Surrogate-model predictions

1. baddeleyite-type HfO2, one Si atom in place of a host O atom directly beside C substituting for Hf: estimated HSE06 (remark: shallow levels aren't counted) transition level above valence band (+4/+2) 2.61 eV
2. zinc-blende SiC, Se_Si substitution next to an extra, interstitial Si atom: surrogate HSE06 (remark: shallow levels aren't counted) depth of the +1/0 level below the CBM 0.48 eV